Formula, Space group, Functional, Remark, Result
Ge24H32N4Mg6, No. 2, ML-r²SCAN+rVV10 shifted to the HSE06 gap, -, birefringence at 589 nm 0.42
TaNi4Au, F-43m, ML-r2SCAN, -, ΔH_f (incl. SOC) -0.23 eV per atom
Mg-Ni-Zn compound Mg2Ni2Zn, No. 71, ML-r2SCAN, -, imaginary part of the relative permittivity at 633 nm 15.5
tremolite Ca2Mg5Si8O22(OH)2, -, ML-r2SCAN, -, estimated volume deformation potential of the band gap a_V -4.63 eV
BaOF, C2/m, ML-r2SCAN, -, band center of the strongest IR absorption 198 cm-1
Ba-Zn-In-Pd compound Ba2ZnInPd, No. 11, ML-r²SCAN+rVV10, -, electrical resistivity times electron MFP 29.3 ×10⁻¹⁶ Ω m²
La-Ga-Pd compound LaGa3Pd4, No. 166, ML-r2SCAN, -, reflectivity for light of wavelength 450 nm 41.4 %
Au2PdIn, P4/mmm, ML-r2SCAN, -, interband ε_2 at 0.5 eV 43.7
TlNaYBiO5, No. 129, ML-r2SCAN, -, estimated min. direct gap (incl. SOC) 1.34 eV
BaZrWO6, P-31c, ML-HSE06, -, estimated min. direct gap (incl. SOC) 4.81 eV
Er-Bi-Zn compound ErBiZn, No. 62, ML-r2SCAN, -, elastic constant C11 95 GPa
Sr-Mn-In compound Sr3Mn4In4, No. 217, ML-r2SCAN, "probably metallic, and in good metals electrons carry most of the heat", κ_min 0.527 W/m-K